Machine-learning estimates, not calculations

[surrogate HSE06] CaF2 [Fm-3m], nearest-neighbor pair of a vacancy on the Ca site and a Te atom occupying a F site (remark: shallow levels aren't counted): -2/-3 level below the conduction band minimum = 3.74 eV
[ML-estimated HSE06] zinc-blende AlAs, interstitial Cl next to an extra, interstitial Ni atom (remark: shallow levels aren't counted): transition level below conduction band (+1/-1) = 0.83 eV
[ML-HSE06] tetragonal SrTiO3, Cl_i-Ni_i pair (remark: shallow levels aren't counted): energy of the +2/+1 transition below the conduction band bottom = 1.57 eV
[ML-predicted HSE06] zinc-blende BN, C_B-W_B pair (remark: shallow levels aren't counted): +3/+2 level below the conduction band minimum = 4.07 eV
[ML-HSE06] zinc-blende GaAs [F-43m], nearest-neighbor pair of an O_As substitution and a lanthanum atom occupying a gallium site (remark: shallow levels aren't counted): CBM-referenced depth of ε(+1/-1) = 0.46 eV
[ML-estimated HSE06] β-Ga2O3, first-neighbour pair formed by Na at a site normally held by Ga and one Lu atom in place of a host Ga atom (remark: shallow levels aren't counted): CBM-referenced depth of ε(+1/0) = 3.61 eV
[ML-HSE06] wurtzite AlN, Ag at an Al site paired with S substituting for N (remark: shallow levels aren't counted): transition level below conduction band (+1/0) = 4.88 eV
[surrogate HSE06] zinc-blende ZnSe [F-43m], nearest-neighbor pair of arsenic at a selenium site and silver replacing a zinc atom (remark: shallow levels aren't counted): CBM-referenced depth of ε(-1/-2) = 1.17 eV
[ML-predicted DFT-HSE06] 4H-silicon carbide [#186], B incorporated on the Si sublattice paired with vanadium incorporated on the C sublattice (remark: shallow levels aren't counted): (2+/+) thermodynamic transition level below the conduction band edge = 3.03 eV
[ML-predicted HSE06] crystalline InGaZnO4, with Ga and Zn ordered in rows, Mg on the Zn sublattice adjacent to substitutional Na on the In site (remark: shallow levels aren't counted): depth of the -1/-2 level below the CBM = 2.05 eV
[surrogate HSE06] α-Al2O3, Cl_O-Cu_i pair (remark: shallow levels aren't counted): +4/+3 thermodynamic level below the CBM = 7.6 eV
[ML-predicted HSE06] zinc-blende InP [F-43m], Re on In's site next to interstitial H (remark: shallow levels aren't counted): transition level below conduction band (0/-1) = 0.01 eV
[ML-predicted HSE06] β-Si3N4 [P63/m], Sc-on-Si substitution next to H at an interstitial site (remark: shallow levels aren't counted): transition level below conduction band (0/-2) = 1.75 eV
[ML-estimated HSE06] bixbyite In2O3 [Ia-3], Hf_In-Mn_i pair (remark: shallow levels aren't counted): energy of the +3/+2 transition below the conduction band bottom = 1.05 eV
[ML-HSE06] hafnon, HfSiO4, Cd on Hf's site next to S on O's site (remark: shallow levels aren't counted): ε(+2/0) measured down from the conduction band edge = 5.56 eV
[surrogate HSE06] zinc-blende ZnS, one C atom in place of a host S atom next to W substituting for Zn (remark: shallow levels aren't counted): transition level below conduction band (+1/0) = 2.53 eV
[estimated HSE06] bulk 2H-WSe2, Mg on W's site next to interstitial W (remark: shallow levels aren't counted): E_C − ε(+1/0) = 1.36 eV
[ML-estimated HSE06] cubic diamond (C), Cu_i defect immediately neighbouring Al occupying one C site (remark: shallow levels aren't counted): distance of the 0/-1 level below the conduction band = 0.53 eV
[ML-predicted HSE06] alpha-GaN, nearest-neighbour pair of Na occupying one Ga site and one P atom in place of a host N atom (remark: shallow levels aren't counted): transition level below conduction band (+5/+4) = 3.03 eV
[ML-predicted HSE06] monoclinic ZrO2, one Li atom in place of a host Zr atom and a vacancy on the O sublattice side by side (remark: shallow levels aren't counted): energy of the +1/-1 transition below the conduction band bottom = 3.85 eV
[estimated HSE06] rutile SnO2 [P42/mnm], complex of Si at a site normally held by Sn and substitutional P on the Sn site at nearest-neighbour separation (remark: shallow levels aren't counted): transition level below conduction band (+2/+1) = 2.34 eV
[surrogate HSE06] anatase (TiO2), complex of the Re-on-Ti substitution and one N atom in an interstitial position at nearest-neighbour separation (remark: shallow levels aren't counted): charge transition level (+4/+2) below the conduction band minimum = 1.65 eV
[estimated HSE06] ferroelectric orthorhombic HfO2, nearest-neighbour pair of a single Na interstitial and F on the O sublattice (remark: shallow levels aren't counted): 0/-2 thermodynamic level below the CBM = 0.59 eV
[ML-estimated HSE06] C-type Sc2O3, Sn_Sc-V_O complex (remark: shallow levels aren't counted): depth of the +3/+1 level below the CBM = 2.77 eV